Compound	Space group	Functional	Result
rhombohedral Cu2Sr3F7	R-3m, no. 166	ML-DFT (r2SCAN)	bulk modulus 56 GPa
NaCl(100)/Bi12SiO20(100) heterojunction	-	ML-r2SCAN+rVV10 with HSE06 band edges	conduction band lineup (NaCl measured from Bi12SiO20) 2.41 eV